formula & symmetry & case & theory & remark & result \\
\hline
C₇H₆Cl₂O₃ & P2₁/c & - & ML-r2SCAN+rVV10 & - & hole effective mass 7.2 m0 \\
Cu(111) on ZnWO4(010) (wolframite structure) & - & - & ML-r2SCAN+rVV10 & this method failed a lab check & work of separation (WoS) 0.84 J/m² \\
(2 1 1)-oriented NdMg₂Ag surface & Fm-3m & - & ML-r²SCAN & - & surface energy 0.94 J/m² \\
ordered Mg₀.₇₅Hg₀.₂₅O & Cmmm & substitutional Al impurity at the Mg site & ML-r2SCAN with HSE06 band edges & further charges may be stable & (+/0) defect level above the top of the valence band 2.11 eV \\
ScIr2Ga4 & R-3m & - & ML-r²SCAN & - & bulk modulus B 143 GPa \\
SmY3O6 & Ia-3 & - & ML-r²SCAN & 4f levels left out & predicted bandgap energy 4.41 eV \\
Fm-3m Cu(111) on Cmce KO(010) & - & - & ML-r2SCAN+rVV10 with HSE06 band edges & this method failed a lab check & φ_Bn 3.07 eV \\
single-layer SnO/ZrSiS & - & - & ML-r2SCAN+rVV10 & - & unrelaxed W_sep 0.26 J/m² \\